Surrogate-model predictions

We ran surrogate DFT-HSE06 on the complex formed by gallium replacing sulfur and lanthanum replacing molybdenum (Ga_S–La_Mo) in molybdenite (MoS₂) [P6₃/mmc, No. 194] (remark: shallow levels aren't counted) and found that its (0/-) CTL above the VBM is 0.9 eV.
When the complex formed by phosphorus replacing hafnium and a cobalt interstitial defect (P_Hf–Coᵢ) in o-HfO₂ [Pca2₁, No. 29] is calculated with estimated DFT-HSE06 (remark: shallow levels aren't counted), the (3-/4-) CTL above the VBM is 5.42 eV.
We ran estimated DFT-HSE06 on B on Si's site next to C on N's site in β-Si3N4 [P63/m] (remark: shallow levels aren't counted) and found that its (2+/+) CTL above the VBM is 0.11 eV.
When C on W's site next to Na on W's site in 2H-WSe2 [P63/mmc] is calculated with estimated DFT-HSE06 (remark: shallow levels aren't counted), the (-/2-) CTL above the VBM is 0.88 eV.
We ran ML-estimated DFT-HSE06 on Ge on La's site next to interstitial Be in hexagonal La2O3 [P-3m1] (remark: shallow levels aren't counted) and found that its (+/-) CTL above the VBM is 3.91 eV.
When N on O's site next to Zn on Y's site in cubic Y2O3 [Ia-3] is calculated with surrogate DFT-HSE06 (remark: shallow levels aren't counted), the (4+/3+) CTL above the VBM is 0.3 eV.
We ran ML-estimated DFT-HSE06 on the complex formed by lutetium replacing magnesium and zirconium replacing magnesium (Lu_Mg–Zr_Mg) in MgO [Fm3̄m, No. 225] (remark: shallow levels aren't counted) and found that its (+/0) CTL above the VBM is 6.08 eV.
We ran ML-estimated DFT-HSE06 on the complex formed by silver replacing silicon and a sodium interstitial defect (Ag_Si–Naᵢ) in 4H-SiC [P6₃mc, No. 186] (remark: shallow levels aren't counted) and found that its (0/-) CTL above the VBM is 1.16 eV.
When the complex formed by copper replacing gallium and lutetium replacing gallium (Cu_Ga–Lu_Ga) in zinc-blende GaAs [F4̄3m, No. 216] is calculated with ML-predicted DFT-HSE06 (remark: shallow levels aren't counted), the (0/-) CTL above the VBM is 0.21 eV.
We ran ML-predicted DFT-HSE06 on the complex formed by substitutional sulfur and a lithium interstitial defect (S_C–Liᵢ) in diamond (C) (remark: shallow levels aren't counted) and found that its (2+/+) CTL above the VBM is 1.62 eV.
When K on Ga's site next to a vacancy of Ga in beta-Ga2O3 [C2/m] is calculated with ML-DFT-HSE06 (remark: shallow levels aren't counted), the (-/2-) CTL above the VBM is 2.18 eV.
We ran ML-estimated DFT-HSE06 on the complex formed by calcium replacing tin and indium replacing tin (Ca_Sn–In_Sn) in rutile SnO₂ [P4₂/mnm, No. 136] (remark: shallow levels aren't counted) and found that its (0/-) CTL above the VBM is 0.97 eV.
We ran estimated DFT-HSE06 on the complex formed by a vacant gallium site and a carbon interstitial defect (Va_Ga–Cᵢ) in wurtzite GaN [P6₃mc, No. 186] (remark: shallow levels aren't counted) and found that its (0/-) CTL above the VBM is 1.81 eV.
We ran ML-estimated DFT-HSE06 on C on O's site next to Sn on Al's site in alpha-Al2O3 [R-3c] (remark: shallow levels aren't counted) and found that its (7+/5+) CTL above the VBM is 0.21 eV.
We ran ML-DFT-HSE06 on the complex formed by oxygen replacing nitrogen and a chromium interstitial defect (O_N–Crᵢ) in cubic BN (remark: shallow levels aren't counted) and found that its (2+/+) CTL above the VBM is 2.62 eV.
When the complex formed by tantalum replacing indium and zinc replacing indium (Ta_In–Zn_In) in bixbyite In₂O₃ is calculated with surrogate DFT-HSE06 (remark: shallow levels aren't counted), the (2+/+) CTL above the VBM is 0.21 eV.
When the complex formed by cadmium replacing silicon and a copper interstitial defect (Cd_Si–Cuᵢ) in α-quartz SiO₂ is calculated with surrogate DFT-HSE06 (remark: shallow levels aren't counted), the (+/0) CTL above the VBM is 2.25 eV.
When the complex formed by silver replacing aluminum and a vacant nitrogen site (Ag_Al–Va_N) in w-AlN is calculated with ML-estimated DFT-HSE06 (remark: shallow levels aren't counted), the (0/-) CTL above the VBM is 2.19 eV.
When the complex formed by magnesium replacing titanium and a vanadium interstitial defect in tetragonal SrTiO₃ [I4/mcm, No. 140] is calculated with surrogate DFT-HSE06 (remark: shallow levels aren't counted), the (0/-) CTL above the VBM is 2.82 eV.
When the complex formed by substitutional platinum and a cobalt interstitial defect (Pt_Si–Coᵢ) in Si-I is calculated with surrogate DFT-HSE06 (remark: shallow levels aren't counted), the (0/-) CTL above the VBM is 0.86 eV.
When the complex formed by lanthanum replacing silicon and antimony replacing silicon (La_Si–Sb_Si) in HfSiO₄ [I4₁/amd, No. 141] is calculated with ML-predicted DFT-HSE06 (remark: shallow levels aren't counted), the (0/2-) CTL above the VBM is 4.96 eV.
When K on Hf's site next to Ti on Hf's site in HfZrO4 [Pc] (an ordered alloy) is calculated with ML-predicted DFT-HSE06 (remark: shallow levels aren't counted), the (-/3-) CTL above the VBM is 1.85 eV.
When the complex formed by silver replacing zinc and cadmium replacing zinc (Ag_Zn–Cd_Zn) in wurtzite ZnO is calculated with ML-DFT-HSE06 (remark: shallow levels aren't counted), the (0/-) CTL above the VBM is 1.24 eV.
We ran estimated DFT-HSE06 on the complex formed by scandium replacing zinc and antisite zinc on the gallium sublattice (Sc_Zn–Zn_Ga) in InGaZnO₄ [P2/m, No. 10] (ordered alloy) (remark: shallow levels aren't counted) and found that its (+/0) CTL above the VBM is 0.27 eV.